Estimated by a model fitted to DFT

Formula & Method & Work of separation [J/m²] \\
\hline
C2/m BaBiO3(10-1) on Fd-3m C(110) & surrogate r²SCAN+rVV10 & 2.3 \\
film of Al(111) on Ti3O(10-11) & surrogate r²SCAN+rVV10 & 3.4 \\